Task: estimate the ML-r²SCAN+rVV10 result for Al₃In₂LiS₈ (#160).
Answer: CBM effective mass 0.35 m₀

Task: estimate the ML-r2SCAN result for Sr8TiGaH6S8 (Pnma).
Answer: CBM effective mass 4.8 m₀

Q: What does ML-r2SCAN give for TlNdC₂O₆ (#15)?
A: The CBM effective mass is 1.63 m₀.

Task: estimate the ML-r2SCAN result for Tc₂CuKO₈ (#12).
Answer: CBM effective mass 2.08 m₀

Task: estimate the ML-r2SCAN result for IrP₃O₉ (#2).
Answer: CBM effective mass 3.6 m₀

Q: What does ML-r2SCAN give for CoK₅O₂Se (#123)?
A: The CBM effective mass is 0.98 m₀.

Task: estimate the ML-r²SCAN+rVV10 result for In2BrCl (Cm).
Answer: CBM effective mass 0.41 m₀

Task: estimate the ML-r2SCAN result for H3VO4 (I-42m).
Answer: CBM effective mass 4.2 m₀